Predictions of a model fitted to DFT (not simulated directly)

amorphous Al0.8Hf0.2O1.6 on Si by ML-r²SCAN with hybrid band edges (remark: a learned potential made the glass; this method failed a lab check) -> conduction band step from the semiconductor to the insulator 1.6 eV
amorphous Ge0.6Si0.4O2 on GaP by ML-r²SCAN with hybrid band edges (remark: a learned potential made the glass; this method failed a lab check) -> conduction band step from the semiconductor to the insulator 1.5 eV
amorphous Si₀.₇Ba₀.₃O₁.₀₃N₀.₄₄/InAs gate stack by ML-r²SCAN with hybrid band edges (remark: a learned potential made the glass; this method failed a lab check) -> conduction band step from the semiconductor to the insulator 3.7 eV
amorphous Y0.6Ti0.4Se1.7 on 4H-SiC by ML-r²SCAN with hybrid band edges (remark: a learned potential made the glass; this method failed a lab check) -> conduction band step from the semiconductor to the insulator 0.0 eV
amorphous Al₀.₈Mg₀.₂O₁.₂N₀.₁₃/GaN gate stack by ML-r²SCAN with hybrid band edges (remark: a learned potential made the glass; this method failed a lab check) -> conduction band step from the semiconductor to the insulator 2.1 eV
amorphous Ti₀.₇Al₀.₃O₁.₅₉N₀.₁₈/GaN gate stack by ML-r²SCAN with hybrid band edges (remark: a learned potential made the glass; this method failed a lab check) -> conduction band step from the semiconductor to the insulator 0.7 eV
amorphous Ti₀.₉B₀.₁O₂.₀₅/4H-SiC gate stack by ML-r²SCAN with hybrid band edges (remark: a learned potential made the glass; this method failed a lab check) -> conduction band step from the semiconductor to the insulator -0.3 eV
amorphous Zr₀.₇Ta₀.₃O₂.₁₅/GaN gate stack by ML-r²SCAN with hybrid band edges (remark: a learned potential made the glass; this method failed a lab check) -> conduction band step from the semiconductor to the insulator 1.3 eV
amorphous Si₀.₆Hf₀.₄O₂/ML MoTe₂ gate stack by ML-r²SCAN with hybrid band edges (remark: a learned potential made the glass; this method failed a lab check) -> conduction band step from the semiconductor to the insulator 2.0 eV
amorphous Dy0.7Si0.3O1.65 on In2AsP by ML-r²SCAN with hybrid band edges (remark: a learned potential made the glass; this method failed a lab check; 4f levels left out) -> conduction band step from the semiconductor to the insulator 3.3 eV
amorphous Ca₀.₆Al₀.₄O₁.₂/GaN gate stack by ML-r²SCAN with hybrid band edges (remark: a learned potential made the glass; this method failed a lab check) -> conduction band step from the semiconductor to the insulator 1.7 eV
amorphous AlDyO₃/ML WS₂ gate stack by ML-r²SCAN with hybrid band edges (remark: a learned potential made the glass; this method failed a lab check; 4f levels left out) -> conduction band step from the semiconductor to the insulator 2.7 eV
amorphous B₀.₈Y₀.₂O₁.₅/4H-SiC gate stack by ML-r²SCAN with hybrid band edges (remark: a learned potential made the glass; this method failed a lab check) -> conduction band step from the semiconductor to the insulator 2.5 eV
amorphous Ti₀.₈Zr₀.₂O₂/InAs gate stack by ML-r²SCAN with hybrid band edges (remark: a learned potential made the glass; this method failed a lab check) -> conduction band step from the semiconductor to the insulator 2.1 eV
amorphous Ga0.9Be0.1O1.45 on Si by ML-r²SCAN with hybrid band edges (remark: a learned potential made the glass; this method failed a lab check) -> conduction band step from the semiconductor to the insulator -0.4 eV
amorphous Y₀.₈Hf₀.₂O₁.₃₇N₀.₁₅/GaN gate stack by ML-r²SCAN with hybrid band edges (remark: a learned potential made the glass; this method failed a lab check) -> conduction band step from the semiconductor to the insulator 1.4 eV
amorphous Y₀.₆Zr₀.₄O₁.₇/Si gate stack by ML-r²SCAN with hybrid band edges (remark: a learned potential made the glass; this method failed a lab check) -> conduction band step from the semiconductor to the insulator 1.6 eV
amorphous Ge₀.₇Si₀.₃O₂/InP gate stack by ML-r²SCAN with hybrid band edges (remark: a learned potential made the glass; this method failed a lab check) -> conduction band step from the semiconductor to the insulator 2.2 eV
amorphous Al₀.₇Mg₀.₃O₁.₃₅/Ge₇Sn gate stack by ML-r²SCAN with hybrid band edges (remark: a learned potential made the glass; this method failed a lab check) -> conduction band step from the semiconductor to the insulator 3.1 eV
amorphous Al₀.₉Y₀.₁O₁.₅/GaSb gate stack by ML-r²SCAN with hybrid band edges (remark: a learned potential made the glass; this method failed a lab check) -> conduction band step from the semiconductor to the insulator 2.3 eV
amorphous HfSrO₃/4H-SiC gate stack by ML-r²SCAN with hybrid band edges (remark: a learned potential made the glass; this method failed a lab check) -> conduction band step from the semiconductor to the insulator 0.2 eV
amorphous Be₀.₈Ti₀.₂O₁.₀₃N₀.₁₁/4H-SiC gate stack by ML-r²SCAN with hybrid band edges (remark: a learned potential made the glass; this method failed a lab check) -> conduction band step from the semiconductor to the insulator 0.3 eV
amorphous Ti0.9Lu0.1O1.95 on InP by ML-r²SCAN with hybrid band edges (remark: a learned potential made the glass; this method failed a lab check) -> conduction band step from the semiconductor to the insulator 1.3 eV
amorphous Ge₀.₅Zn₀.₅O₁.₉₃Be₀.₂₁/GaN gate stack by ML-r²SCAN with hybrid band edges (remark: a learned potential made the glass; this method failed a lab check) -> conduction band step from the semiconductor to the insulator 0.8 eV
amorphous Hf₀.₇Al₀.₃O₁.₈₅/ML WSe₂ gate stack by ML-r²SCAN with hybrid band edges (remark: a learned potential made the glass; this method failed a lab check) -> conduction band step from the semiconductor to the insulator 1.6 eV
amorphous B₀.₇Ga₀.₃O₁.₅/InAlAs₂ gate stack by ML-r²SCAN with hybrid band edges (remark: a learned potential made the glass; this method failed a lab check) -> conduction band step from the semiconductor to the insulator 2.0 eV
amorphous Zr₀.₉Ge₀.₁O₁.₉/4H-SiC gate stack by ML-r²SCAN with hybrid band edges (remark: a learned potential made the glass; this method failed a lab check) -> conduction band step from the semiconductor to the insulator 0.4 eV
amorphous B₂Ba₂O₅/Ga₂AsP gate stack by ML-r²SCAN with hybrid band edges (remark: a learned potential made the glass; this method failed a lab check) -> conduction band step from the semiconductor to the insulator 1.7 eV
amorphous Si₀.₆La₀.₄O₁.₈/Si₃Ge gate stack by ML-r²SCAN with hybrid band edges (remark: a learned potential made the glass; this method failed a lab check) -> conduction band step from the semiconductor to the insulator 2.8 eV
amorphous Sc₀.₅P₀.₅O₁.₂₂N₀.₅₂/GaN gate stack by ML-r²SCAN with hybrid band edges (remark: a learned potential made the glass; this method failed a lab check) -> conduction band step from the semiconductor to the insulator 2.7 eV
amorphous SrO/InGaSb₂ gate stack by ML-r²SCAN with hybrid band edges (remark: a learned potential made the glass; this method failed a lab check) -> conduction band step from the semiconductor to the insulator 1.9 eV
amorphous Hf₀.₈Mg₀.₂O₁.₁N₀.₄₇/4H-SiC gate stack by ML-r²SCAN with hybrid band edges (remark: a learned potential made the glass; this method failed a lab check) -> conduction band step from the semiconductor to the insulator 0.2 eV